# Predictions of a model fitted to DFT for possibly hypothetical materials (not simulated directly)

Q: What does ML-r2SCAN give for Ga<sub>2</sub>CH<sub>2</sub> (P-3m1, #164)?
A: The ΔH<sub>f</sub> is 0.0 eV atom⁻¹.

Task: estimate the ML-HSE06 result for Sr<sub>2</sub>ZnReN<sub>4</sub> (Pnnm, #58).
Answer: predicted E<sub>g</sub> 0.8 eV

Q: What does ML-r²SCAN+rVV10 give for K3H2Cl3 (C2/m)?
A: The hole effective mass m<sub>p</sub>* is 7 m_0.

Task: estimate the ML-r²SCAN+rVV10 result for ZnGa<sub>2</sub>O<sub>4</sub>(100)/LaTaO<sub>4</sub>(100) (remark: this method failed a lab check).
Answer: ideal work of separation (W<sub>sep</sub>) 1.8 J m-2

Task: estimate the ML-PBEsol result for SbP<sub>2</sub>O<sub>6</sub> (Cmcm, #63).
Answer: bulk modulus K 41 GPa

Q: What does ML-HSE06 with spin–orbit coupling give for an AlGaSb (Al fraction 0.25)/InAlSb (In fraction 0.75) heterostructure on a (001) In<sub>0.75</sub>Al<sub>0.25</sub>Sb substrate (remark: this method failed a lab check)?
A: The ΔE<sub>c</sub> (In<sub>0.75</sub>Al<sub>0.25</sub>Sb relative to Al<sub>0.25</sub>Ga<sub>0.75</sub>Sb) is 0.1 eV.

Q: What does ML-r²SCAN+rVV10 with HSE06 band edges give for a NaErS<sub>2</sub>(10-14)/RbHoSe<sub>2</sub>(0001) stack, fit 2 (remark: 4f levels left out)?
A: The ΔE<sub>v</sub> (NaErS<sub>2</sub> relative to RbHoSe<sub>2</sub>) is -3.0 eV.

Q: What does ML-r²SCAN+rVV10 give for SiAg<sub>2</sub>(11-20) (P6/mmm, #191)?
A: The electron work function is 4.6 eV.

Q: What does an ML model of a dielectric-dependent hybrid with spin–orbit coupling give for an Y<sub>0.5</sub>Bi<sub>0.5</sub>GaO<sub>3</sub>/CaZrO<sub>3</sub> heterostructure on a (001) BaTiO<sub>3</sub> substrate (remark: this method failed a lab check)?
A: The ΔE<sub>v</sub> (Y<sub>0.5</sub>Bi<sub>0.5</sub>GaO<sub>3</sub> relative to CaZrO<sub>3</sub>) is 1.3 eV.

Q: What does ML-r²SCAN+U give for Ni<sub>4</sub>FeO<sub>5</sub> (I4/m, #87)?
A: The shear modulus μ is 95 GPa.

Q: What does ML-r²SCAN+rVV10 give for Hg<sub>3</sub>P<sub>8</sub>(10-11) (P-3m1, #164)?
A: The surface energy per unit area is 0.5 J m-2.

Task: estimate the ML-r2SCAN result for the (11-20) surface of HfSn2O6 (P-31m).
Answer: surface energy per unit area 1.6 J m-2

Task: estimate the ML-r²SCAN+rVV10 result for O<sub>3</sub>Sb<sub>2</sub>P (P-62m, #189).
Answer: bulk modulus K 37 GPa

Task: estimate the ML-r2SCAN result for Sr<sub>3</sub>Te<sub>2</sub>O<sub>9</sub> (R-3c, #167).
Answer: static dielectric constant ε<sub>0</sub> 15

Q: What does ML-HSE06 with spin–orbit coupling give for a GaPSb (Sb fraction 0.625)/GaAsP (P fraction 0.1875) heterostructure on a (001) In<sub>0.375</sub>Al<sub>0.625</sub>As substrate (remark: this method failed a lab check)?
A: The ΔE<sub>v</sub> (GaP<sub>0.375</sub>Sb<sub>0.625</sub> relative to GaAs<sub>0.8125</sub>P<sub>0.1875</sub>) is 0.3 eV.

Task: estimate the ML-r2SCAN result for a neutral O vacancy (VO) in BaMgTi<sub>2</sub>O<sub>6</sub> (Amm2, #38) (μ_O at the O-rich limit).
Answer: defect formation enthalpy ΔH<sub>f</sub> 5.7 eV

Q: What does ML-r²SCAN+rVV10 give for amorphous Ta41Zr38Ge21 oxide (remark: a learned potential made the glass)?
A: The Young's modulus E is 98 GPa.

Task: estimate the ML model of a dielectric-dependent hybrid with spin–orbit coupling result for a Sr<sub>0.5</sub>Pb<sub>0.5</sub>Ti<sub>0.75</sub>Ge<sub>0.25</sub>O<sub>3</sub>/LaAlO<sub>3</sub> heterostructure on a (001) AgTaO<sub>3</sub> substrate (remark: this method failed a lab check).
Answer: ΔE<sub>c</sub> (LaAlO<sub>3</sub> relative to Sr<sub>0.5</sub>Pb<sub>0.5</sub>Ti<sub>0.75</sub>Ge<sub>0.25</sub>O<sub>3</sub>) 1.7 eV

Task: estimate the ML-HSE06 with spin–orbit coupling result for an In<sub>0.125</sub>Al<sub>0.625</sub>Ga<sub>0.25</sub>As<sub>0.3125</sub>Sb<sub>0.6875</sub>/AlGaSb (Al fraction 0.8125) heterostructure on a (110) GaSb substrate (remark: this method failed a lab check).
Answer: ΔE<sub>c</sub> (Al<sub>0.8125</sub>Ga<sub>0.1875</sub>Sb relative to In<sub>0.125</sub>Al<sub>0.625</sub>Ga<sub>0.25</sub>As<sub>0.3125</sub>Sb<sub>0.6875</sub>) 0.3 eV

Task: estimate the ML-r2SCAN result for Ni5CuGa6 (Cmmm).
Answer: predicted E<sub>g</sub> 0.0 eV

Task: estimate the ML model of a dielectric-dependent hybrid with spin–orbit coupling result for a β-Al<sub>0.75</sub>In<sub>0.25</sub>GaO<sub>3</sub>/β-Al<sub>1.25</sub>In<sub>0.25</sub>Ga<sub>0.5</sub>O<sub>3</sub> heterostructure on a (−201) β-Al<sub>0.75</sub>Ga<sub>1.25</sub>O<sub>3</sub> substrate (remark: this method failed a lab check).
Answer: ΔE<sub>c</sub> (β-Al<sub>1.25</sub>In<sub>0.25</sub>Ga<sub>0.5</sub>O<sub>3</sub> relative to β-Al<sub>0.75</sub>In<sub>0.25</sub>GaO<sub>3</sub>) 0.3 eV

Task: estimate the ML-r2SCAN result for HfPd<sub>6</sub>Zn (P4/mmm, #123).
Answer: bulk modulus K 178 GPa

Task: estimate the ML-HSE06 with spin–orbit coupling result for an AlGaAs (Al fraction 0.875)/InAlP (In fraction 0.5) heterostructure on a (001) GaAs substrate (remark: this method failed a lab check).
Answer: ΔE<sub>v</sub> (Al<sub>0.875</sub>Ga<sub>0.125</sub>As relative to In<sub>0.5</sub>Al<sub>0.5</sub>P) 0.3 eV

Task: estimate the ML-r²SCAN+D3 result for amorphous Ge<sub>0.49</sub>S<sub>0.31</sub>Se<sub>0.2</sub> (remark: a learned potential made the glass).
Answer: predicted E<sub>g</sub> (without band tails) 1.6 eV

Q: What does ML-r2SCAN give for B in Au at 700 K?
A: The GB segregation free energy is -0.2 eV.

Q: What does ML-HSE06 with spin–orbit coupling give for an AlAsSb (Sb fraction 0.125)/ZnCdS (Zn fraction 0.5625) heterostructure on a (110) Ge substrate (remark: this method failed a lab check)?
A: The ΔE<sub>c</sub> (Zn<sub>0.5625</sub>Cd<sub>0.4375</sub>S relative to AlAs<sub>0.875</sub>Sb<sub>0.125</sub>) is -0.4 eV.

Task: estimate the ML-r²SCAN with HSE06 band edges result for Si on the S site (SiS) in Ca<sub>3</sub>(BS<sub>3</sub>)<sub>2</sub> (Pnnm, #58) (Δμ at the growth limit of lowest defect ΔH<sub>f</sub>) (remark: further charges may be stable).
Answer: defect formation energy at mid-gap 4.4 eV

Task: estimate the ML-r2SCAN result for RhLaZn(001) (C2/m, #12).
Answer: electron work function 2.9 eV

Q: What does ML-r²SCAN+rVV10 give for R-3m NaScO2(0001) on Cmcm ZrGe2(010) (remark: this method failed a lab check)?
A: The ideal work of separation (W<sub>sep</sub>) is 0.7 J m-2.

Q: What does ML-r2SCAN give for the (221) surface of NiPdGa (P4/nmm)?
A: The surface energy per unit area is 1.6 J m-2.

Task: estimate the ML-HSE06+D3 result for Al2GaSiS3 (P-3m1).
Answer: predicted E<sub>g</sub> 1.6 eV

Q: What does ML-r2SCAN give for Ti<sub>4</sub>GeC<sub>2</sub>Bi (P-6m2, #187)?
A: The ρ(300 K) is 20 μΩ·cm.